A machine-learned model estimated all of the following values to approximate the stated functional; they are not calculations or measurements. Some random noise has been added.

Using ML-estimated hybrid DFT (HSE06), we find that the E_bind (> 0 is attractive) for neutral pair from neutral constituents for As on Cd's site next to interstitial Pd in zinc-blende CdTe (F-43m) is 1.0 eV.
For the Au(001)/CaWO$_{4}$(001) (scheelite structure) boundary decorated with chlorine impurities at 1.0e15 cm⁻² (remark: this method failed a lab check: a work of adhesion's change between two substrates), the work of separation (relaxed, with the impurity staying on whichever surface gives the lower energy) at the ML-estimated r2SCAN+rVV10 level of theory is 0.45 J/m².
The table lists the ML-estimated hybrid DFT (HSE06) binding energy (positive if they attract) (between neutral defects) for gallium on a lattice site neighboring zirconium on a lattice site (Ga_{Ge}–Zr_{Ge}) in diamond-cubic germanium as 0.15 eV.
If ML-estimated hybrid DFT (HSE06) is used for a substitutional As atom next to a substitutional Re atom in α-Ge, the resulting Eb (isolated defects minus complex) for neutral defects is 1.7 eV.
Question: For a complex of germanium-site lithium and silicon-site beryllium (Li_Ge–Be_Si) in zincblende Si0.5Ge0.5 (modeled as an ordered alloy), what is the binding energy E_b for neutral pair from neutral constituents (> 0 is attractive) in ML-estimated hybrid DFT (HSE06)? Answer: 1.85 eV.
Question: For O at an interstitial site next to Hf at an interstitial site in cubic calcium fluoride, what is the binding energy of the complex for neutral defects (energy released on pairing) in ML-estimated hybrid DFT (HSE06)? Answer: 8.82 eV.
For the Al$_{3}$Sc(111)/SiC(11$\bar{2}$0) (4H structure) boundary decorated with 2.8 atoms of fluorine per square nanometre (remark: not checked against measurements), the relaxed work of separation expected from ML-estimated DFT (r2SCAN) is 1.9 J/m².
The ML-estimated hybrid DFT (HSE06) value of the pairing energy for neutral defects (isolated defects minus complex) for the (Ru_{i}–S_{i}) defect complex in zinc-blende GeSi (F-43m, ordered alloy phase) is 0.6 eV.
Our ML-estimated DFT (r2SCAN) estimate of the dopant segregation energy (best interface site relative to the semiconductor interior, negative if the interface is preferred) for a single bismuth atom replacing Si at the plane of contact between Er$_{5}$Si$_{3}$ and Si(100) (remark: an idealized interface) is -1.5 eV.
Within the ML-estimated hybrid DFT (HSE06) approximation, the trap binding energy (last interstitial only, all species neutral, positive if trapped) for zinc at an interstitial site held at a vacancy with one Bi on neighbouring lattice sites in diamond-cubic Ge (Fd-3m) takes the value 4.0 eV.
The entry for a layer of W(110) on a substrate of HfO$_{2}$(110) (polar orthorhombic hafnia structure) with 6.8 nitrogen atoms per square nanometre sandwiched between them (remark: not checked against measurements) records the ML-estimated DFT (r2SCAN) relaxed separation work (lower of the values for leaving the impurity on the film or on the substrate) as about 1.5 J/m².
Next is the S_Si substitutional defect where amorphous Y$_{0.8}$Sr$_{0.2}$O$_{1.4}$ meets Si(100) (remark: an idealized interface; a learned potential made the glass), where ML-estimated DFT (r2SCAN) puts the segregation energy (energy change on moving the dopant from inside the semiconductor to its most stable interface site) at -0.60 eV.
In this work, the pairing energy (neutral pair from neutral constituents, positive = bound) for a defect pair of substitutional gold and substitutional palladium in Si-I at the ML-estimated hybrid DFT (HSE06) level is about 0.9 eV.
This section concerns La on Ga's site next to P on Ga's site in wurtzite GaN (P63mc), whose binding energy (positive if they attract) (between neutral defects) in ML-estimated hybrid DFT (HSE06) is 1.21 eV.
With ML-estimated hybrid DFT (HSE06), the pair dissociation energy (energy needed to split the neutral pair into isolated neutral defects) for the 1NN complex of the hafnium-on-Mo substitution with nickel on the Mo sublattice in MoS$_{2}$ monolayer is 1.0 eV.
In the case of the platinum-vacancy pair (Pt_{Si}–V_{Si}) in zincblende Si0.5Ge0.5 (F-43m, no. 216, long-range-ordered alloy), the binding energy (positive if they attract) (between neutral defects) from ML-estimated hybrid DFT (HSE06) is 2.92 eV.
Question: For one vanadium atom in an interstitial position at the Cu/Si(111) interface (remark: an idealized interface), what is the segregation energy (final minus initial energy as the dopant leaves the semiconductor interior for the best interface site) in ML-estimated DFT (r2SCAN)? Answer: about -1.3 eV.
At the ML-estimated DFT (r2SCAN) level, the segregation energy (best interface site versus semiconductor bulk, negative values favour pile-up) for antimony on the Si sublattice at an interface site in the TaMoN/Si(100) stack (remark: an idealized interface) is -0.9 eV.
